Neural-network predictions for known or invented materials (not first-principles results).

With ML-DFT (r2SCAN), we obtain for Ta6Mo5Zn in Immm a plasma frequency of 4.24 eV.

Calculations on Sc6Al2Cr3Fe4Ge12 in C2/m with ML-DFT (r2SCAN) yield a plasma frequency of 1.37 eV.

Calculations on Al9V4Si27Ni12 in R-3m with ML-DFT (r2SCAN) yield a plasma frequency of 2.41 eV.

Calculations on BaOs2Cu2 in I4/mmm with ML-DFT (r2SCAN) yield a plasma frequency of 3.58 eV.

Calculations on NbTeS4 in P21/c with ML-r2SCAN, from the Fermi surface yield a mean plasma frequency of 2.79 eV.

Calculations on TiPt6In5 in Cmmm with ML-DFT (r2SCAN) yield a plasma frequency of 4.33 eV.

Calculations on Ca2Ir3In5 in Ibam with ML-DFT (r2SCAN) yield a plasma frequency of 2.67 eV.

With ML-DFT (r2SCAN), we obtain for Ba2InGa3 in Fmmm a plasma frequency of 2.70 eV.

Calculations on Hf2ZrIr2Co3 in Amm2 with ML-DFT (r2SCAN) yield a plasma frequency of 2.56 eV.

Calculations on TaRuSi4 in P2 with ML-DFT (r2SCAN) yield a plasma frequency of 2.27 eV.

Calculations on VNi6Rh2 in C2/m with ML-DFT (r2SCAN) yield a plasma frequency of 3.73 eV.

Calculations on Ag2Zn5Si5 in C2/m with ML-DFT (r2SCAN) yield a plasma frequency of 4.75 eV.

With ML-DFT (r2SCAN), we obtain for MgRh5In4 in P4/mmm a plasma frequency of 4.15 eV.

Calculations on BiPbInO6 in P4_2/nmc with ML-DFT (r2SCAN) yield a plasma frequency of 0.74 eV.

Calculations on Ca7ZnIr8S4 in Cmc2_1 with ML-DFT (r2SCAN) yield a plasma frequency of 2.16 eV.

With ML-DFT (r2SCAN), we obtain for Ga3Cu2Ge2 in P4_2/mcm a plasma frequency of 7.51 eV.